formula & method & specific interfacial energy [J/m^2] \\
\hline
calcium on α-Ga$_{2}$O$_{3}$(0001) & ML-r²SCAN & -6.3 \\
yttrium dihydride on silicon(110) & ML-r²SCAN & 0.5 \\
PdSn$_{3}$ on cadmium telluride (001) & ML-r²SCAN & 0.5 \\
Sn on InGaP2(110) & ML-r²SCAN & 0.4 \\
TiNi$_{3}$ on indium arsenide (110) & ML-r²SCAN & 1.1 \\
TiRh$_{3}$ on silicon(110), with Sn segregated at the interface & ML-r²SCAN & -0.8 \\
LaSn3 on InGaAs2(110) & ML-r²SCAN & 0.1 \\
ScZn on AlGaN$_{2}$(000$\bar{1}$) & ML-r²SCAN & -0.5 \\
TiPdGe on zinc selenide (110) & ML-r²SCAN & 0.7 \\
MnNi$_{3}$ on AlGaSb$_{2}$(110) & ML-r²SCAN & 1.3 \\
PdIn on cadmium sulfide (0001) & ML-r²SCAN & 0.6 \\
Hf$_{5}$Ge$_{3}$ on gallium nitride (0001) & ML-r²SCAN & 0.6 \\
RuAl on ZnO(000-1) & ML-r²SCAN & -0.9 \\
TiRu on cadmium telluride (001) & ML-r²SCAN & 1.1 \\
MoRh$_{3}$ on β-Ga$_{2}$O$_{3}$(100) & ML-r²SCAN & 2.4 \\
ytterbium on Ga$_{2}$AsSb(110) & ML-r²SCAN & -2.5 \\
TiAl3 on AlAs(001) & ML-r²SCAN & 1.1 \\
BaSi6 on InAs(110) & ML-r²SCAN & -0.5 \\
platinum dialuminide on zinc selenide (110) & ML-r²SCAN & 0.9 \\
La$_{3}$Se$_{4}$ on beryllium telluride (110) & ML-r²SCAN & 0.1 \\
V$_{3}$B$_{2}$ on O-terminated diamond(110) & ML-r²SCAN & -2.3 \\
sodium on H-terminated diamond(100) & ML-r²SCAN & 0.5 \\
V$_{3}$Ir on 3C-SiC(110) & ML-r²SCAN & 2.3 \\
Pt$_{3}$In on gallium arsenide (100) & ML-r²SCAN & 0.3 \\
C$_{49}$-TiSi$_{2}$ on aluminum arsenide (001) & ML-r²SCAN & 1.0 \\
PtSi on AlP(110) & ML-r²SCAN & 0.8 \\
AuCu on AlSb(001) & ML-r²SCAN & 0.4 \\
LaPd$_{3}$ on silicon(100) & ML-r²SCAN & -0.2 \\
V$_{3}$Rh on InGaP$_{2}$(110) & ML-r²SCAN & 0.5 \\
ScRu on H-terminated diamond(110) & ML-r²SCAN & 0.5 \\
Nb$_{3}$Ga on H-terminated diamond(100) & ML-r²SCAN & 2.0 \\
HfGe2 on GaN(0001) & ML-r²SCAN & 0.6 \\